Machine-learning estimates, not calculations

Within ML-HSE06, a nearest-neighbor pair of Y replacing a Zr atom and a B_Zr substitution in monoclinic ZrO2 (remark: shallow levels aren't counted) is found to have a 0/-2 level relative to the VBM of 1.42 eV. Within ML-estimated HSE06, S occupying one N site and an interstitial F atom on neighbouring sites in wurtzite GaN (remark: shallow levels aren't counted) is found to have a +2/0 ionization level above the VBM of 0.26 eV. The W-on-Hf substitution adjacent to the C_O substitutional defect in monoclinic HfO2 was studied in ML-estimated HSE06 (remark: shallow levels aren't counted), where its ε(0/-1) referenced to the valence band edge equals 3.77 eV. Ca on Ga's site next to a vacancy of As in ZB GaAs was studied in ML-HSE06 (remark: shallow levels aren't counted), where its 0/-2 charge-state transition energy above the VBM equals 1.07 eV. A nearest-neighbor pair of an O_i interstitial and Cl on the Si site in 4H-SiC was studied in estimated HSE06 (remark: shallow levels aren't counted), where its transition level above valence band (0/-1) equals 2.72 eV. Within ML-predicted HSE06, substitutional Be on the Ga sublattice next to a Cr interstitial in β-Ga2O3 in C2/m (remark: shallow levels aren't counted) is found to have a location of ε(+2/+1) above the valence band edge of 1.95 eV. An O interstitial beside a Mn interstitial in 2H-AlN was studied in surrogate HSE06 (remark: shallow levels aren't counted), where its +1/0 level relative to the VBM equals 2.48 eV.